These calculated values have been blurred a little, so none is exact

According to approximate HSE06, substitutional Si on the Hf site in the first coordination shell of a vacant Hf site in monoclinic HfO2 (remark: Si_Hf–v_Hf(-4) may not be converged; Si_Hf–v_Hf can rearrange into a lower defect; some electrons of Si_Hf(-2) may be the host's own; v_Hf(-4) may not be converged) has a pair binding energy for a Fermi level at the conduction band's bottom of 0.66 eV.
According to approximate HSE06, the first-neighbour pair formed by the Li_Ga substitutional defect and a single Zn atom replacing Ga in beta-Ga2O3 in C2/m (remark: the host may rearrange around Li_Ga–Zn_Ga(+1)) has a transition level above valence band (+1/0) of 1.47 eV.
At the approximate r2SCAN level, Sn_int in the 0 charge state in YF3 (orthorhombic) shows a kinetic barrier to long-range diffusion (along [0 1 0]) of 1.15 eV.
According to approximate HSE06, F on the C site paired with Mg at a Si site in 4H-SiC has a E_B (neutral) of 5.18 eV.
According to approximate HSE06, bismuth in place of one silicon atom beside an Al_Si substitution in silicon has a binding energy (positive if they attract) (between neutral defects) of 1.56 eV.
At the approximate HSE06 level, Hf at a site normally held by Zr directly beside Mg occupying one Zr site in m-ZrO2 shows an equilibrium binding energy at the conduction band's bottom of -0.07 eV.
At the approximate HSE06 level, a fluorine interstitial beside a N_O substitution in α-quartz SiO2 in P3221 (remark: N_O–F_i can rearrange into a lower defect) shows an energy of the +1/0 transition below the conduction band bottom of 5.69 eV.
At the approximate HSE06 level, a complex of As at a Si site and P on the Ge site in zinc-blende SiGe in F-43m (an ordered alloy) (remark: As_Si–P_Ge(+2) can rearrange into a lower defect; As_Si–P_Ge can rearrange into a lower defect) shows an energy lowering upon pairing, As_Si(+1) + P_Ge(+1) → As_Si–P_Ge(+2) of -0.58 eV.
At the approximate r2SCAN meta-GGA level, vanadium interstitial migration in TiO₂ in #141 (anatase, q=+5) shows a migration barrier (in all three dimensions) of 1.64 eV.
According to approximate HSE06, Ge occupying one Y site immediately neighbouring the Ge_Y substitutional defect in bixbyite Y2O3 has a 0/-2 level relative to the VBM of 3.88 eV.
According to approximate r2SCAN, interstitial helium diffusion in NiSi in Pnma (orthorhombic) has a kinetic barrier to long-range diffusion (along [0 1 0]) of 0.81 eV.
According to approximate HSE06, Mg at a site normally held by Al adjacent to the Ge-on-Al substitution in alpha-Al2O3 in R-3c (remark: some electrons of Ge_Al–Mg_Al(-4) may be the host's own; some electrons of Ge_Al(-3) may be the host's own) has a fixed-charge binding energy for Ge_Al(-3) + Mg_Al(-1) → Ge_Al–Mg_Al(-4) of -0.88 eV.
According to approximate HSE06, a V_P vacancy in zinc-blende GaP in F-43m (remark: v_P(-3) can rearrange into a lower defect; v_P can rearrange into a lower defect; a lower state of v_P(-3) may be missing) has a -1/-3 thermodynamic level (from VBM) of 2.42 eV.
According to approximate HSE06, the nearest-neighbour configuration of a single Ga atom replacing Hf and Ga at a site normally held by Hf in Hf0.5Zr0.5O2 in hafnia's polar orthorhombic form, with Hf and Zr in alternate (001) planes (remark: some electrons of Ga_Hf–Ga_Hf(-4) may be the host's own; some electrons of Ga_Hf(-3) may be the host's own; the host may rearrange around Ga_Hf(-3)) has a binding energy (positive if they attract) (Ga_Hf(-3) + Ga_Hf(-1) → Ga_Hf–Ga_Hf(-4)) of -0.21 eV.
At the approximate HSE06 level, the Be_In substitutional defect paired with Si occupying one In site at nearest-neighbour distance in zinc-blende InP in F-43m shows a reaction energy gain for Be_In(-1) + Si_In(+1) → Be_In–Si_In(0) of -0.5 eV.
According to approximate HSE06, one C atom in place of a host O atom as a nearest neighbour of the F-on-O substitution in bixbyite In2O3 has a charge-conserving binding energy for C_O(+2) + F_O(+1) + 4 e⁻ → C_O–F_O(-1) of 0.4 eV.
According to approximate HSE06, a complex of a S atom occupying an As site and Te replacing an As atom in CuAu-I ordered InGaAs2 in P-4m2 (an ordered alloy) has a binding energy with pair and constituents neutral of -0.73 eV.
At the approximate HSE06 level, a complex of Ga substituting for Cd and In substituting for Cd at nearest-neighbour separation in zinc-blende CdTe shows an energy released by the reaction Ga_Cd(+1) + In_Cd(+1) → Ga_Cd–In_Cd(+2) of -0.54 eV.
According to approximate HSE06, a carbon atom occupying a nitrogen site next to carbon at a nitrogen site in wurtzite GaN in P63mc has a E_B (neutral) of 0 eV.
According to approximate HSE06, C on Si's site next to interstitial H in β-Si3N4 in P63/m has a -1/-3 level relative to the VBM of 4.26 eV.
According to approximate HSE06, the C_B-V_N complex in c-BN (remark: C_B–v_N can rearrange into a lower defect) has a ε(+1/0) measured down from the conduction band edge of 1.9 eV.
At the approximate r2SCAN level, Ca_Ga bound to a nearest-neighbour Ga vacancy with charge -4 in GaAs (zinc-blende) (remark: The guest and the vacancy have formal charges of one sign, so they may repel, and be kept together only by the definition; The r2SCAN search in 216 sites also met a path whose top is at only about 1.9 eV; The lowest form's or the saddle's largest moves, in the smaller cell and then in HSE06, add up to over 0.8 Å, so HSE06's value is less sure) shows a migration barrier (in all three dimensions) of 2.26 eV.
At the approximate HSE06 level, the B-on-Be substitution directly beside a single F atom replacing O in wurtzite BeO (remark: B_Be–F_O can rearrange into a lower defect) shows a stabilization energy of the pair in B_Be(+1) + F_O(+1) → B_Be–F_O(+2) of -1.19 eV.
At the approximate HSE06 level, the Ga_Sn-H_i complex in litharge-type SnO shows a binding energy (positive if they attract) (Fermi level at the conduction band's bottom) of 2.04 eV.
According to approximate HSE06, interstitial Hf atoms in the +2 charge state in ZnSe in F-43m (zinc-blende) has an activation energy for migration (in all three dimensions) of 0.35 eV.
According to approximate HSE06, the F_O-Sb_Ge pair in argutite (GeO2) has a binding energy for E_F pinned at the conduction band's bottom of 0.28 eV.
According to approximate HSE06, the C_Ge-V_Ge complex in diamond-cubic Ge in Fd-3m has a transition level above valence band (-1/-2) of -0.11 eV.
At the approximate HSE06 level, a complex of a vacancy on the Zn site and a vacant Zn site in wurtzite ZnO (remark: the host may rearrange around v_Zn–v_Zn(-1)) shows an energy released by the reaction v_Zn(-1) + v_Zn(0) → v_Zn–v_Zn(-1) of 1.7 eV.
At the approximate HSE06 level, Ge on C's site next to Ge on C's site in cubic diamond (C) shows a binding energy (positive if they attract) (Ge_C(0) + Ge_C(0) + h⁺ → Ge_C–Ge_C(+1)) of -2.22 eV.